# Values estimated by a neural network for materials that may not exist

* ScPd3 [Pm-3m]: ML-r²SCAN shear modulus μ 62 GPa
* Pm-3m NbRh3(111) on F-43m BN(110): ML-r2SCAN+rVV10 with HSE06 band edges (remark: this method failed a lab check) electron Schottky barrier 3.1 eV